Predictions of a model fitted to DFT (not first-principles results):

## Cu3Au(111) contact to 1L HfSe2
ML-r²SCAN+rVV10 results
unrelaxed interfacial cleavage energy: 0.75 J/m2

## beryllium telluride [F-43m, no. 216], point defect N(Te)
ML-HSE06 results
remark: further charges may be stable
(-/0) CTL above the VBM: 0.08 eV

## Sr2ZnTe3 [C2/c, no. 15], vacancy-mediated Te self-diffusion, ion charge: -2, path: the easiest
ML-HSE06 on a learned potential's paths results
migration barrier Em: 1.00 eV

## Co2AlSi2(10-12) [P3m1, no. 156]
ML-r2SCAN results
electron work function: 4.80 eV